| compound | theory | remark | valence band offset (first layer relative to the second layer) [eV] |
|---|---|---|---|
| ZnTe/Cd0.625Zn0.375Te grown on ZnTe(001) | ML-HSE06 with spin–orbit coupling | this method failed a lab check | -0.1 |
| In0.1875Al0.8125As0.8125P0.1875/Al0.6875Ga0.3125As0.25P0.75 grown on GaAs(110) | ML-HSE06 with spin–orbit coupling | this method failed a lab check | 0.2 |
| In0.3125Ga0.6875As0.75Sb0.25/Zn0.25Cd0.1875Mg0.5625S0.375Se0.625 grown on InP(001) | ML-HSE06 with spin–orbit coupling | this method failed a lab check | 1.8 |
| GaAs0.5Sb0.5/In0.625Ga0.375As on In0.49Ga0.51As(110) | ML-HSE06 with spin–orbit coupling | this method failed a lab check | 0.3 |
| Al0.4375Ga0.5625As0.25Sb0.75/Ga0.125Al0.875Sb grown on AlAs0.55Sb0.45(001) | ML-HSE06 with spin–orbit coupling | this method failed a lab check | 0.0 |
| InAs/Al0.75In0.25P grown on In0.5Al0.5As(001) | ML-HSE06 with spin–orbit coupling | this method failed a lab check | 0.7 |
| Ga0.875Al0.125N/Al0.8125In0.1875N grown on GaN(10−10) | ML-HSE06 with spin–orbit coupling | this method failed a lab check | 0.2 |
| Al0.125Ga0.875As/In0.1875Al0.8125As on GaAs(001) | ML-HSE06 with spin–orbit coupling | this method failed a lab check | 0.3 |
| GaSb/Al0.875Ga0.125As0.4375Sb0.5625 grown on InP(001) | ML-HSE06 with spin–orbit coupling | this method failed a lab check | 0.8 |
| In0.875Ga0.125As0.8125P0.1875/Hg0.5625Cd0.4375S0.75Te0.25 grown on GaSb(001) | ML-HSE06 with spin–orbit coupling | this method failed a lab check | 0.3 |
| Mg0.125Zn0.875O/In0.1875Al0.8125N on GaN(10−10) | ML-HSE06 with spin–orbit coupling | this method failed a lab check | 0.3 |
| In0.125Al0.75Ga0.125N/Al0.1875Ga0.8125N on Al0.9375Ga0.0625N(0001) | ML-HSE06 with spin–orbit coupling | this method failed a lab check | -0.3 |
| AlP0.8125As0.1875/Ga0.4375Al0.5625P grown on GaP0.875Sb0.125(001) | ML-HSE06 with spin–orbit coupling | this method failed a lab check | -0.2 |
| Ge0.875Sn0.125/Si0.25Ge0.75 on Ge(110) | ML-HSE06 with spin–orbit coupling | this method failed a lab check | 0.4 |
| In0.5625Al0.4375As/AlAs on InP(001) | ML-HSE06 with spin–orbit coupling | this method failed a lab check | 0.2 |
| AlSb0.1875As0.8125/Ga0.875In0.125As grown on Ge(110) | ML-HSE06 with spin–orbit coupling | this method failed a lab check | -0.2 |